# Estimates from a network trained on simulations for real and hypothetical materials (not simulated directly)

formula	symmetry	functional	largest longitudinal piezoelectric modulus d [pC/N]
MgZnCaF<sub>6</sub>	P312	ML-r2SCAN	0.8
Ag<sub>2</sub>ScBS<sub>4</sub>	I-4	ML-r2SCAN	11.5
NiAsP	Cc	ML-r2SCAN	1.9
LaTi6O12	P312	ML-r²SCAN+U and HSE06	3.5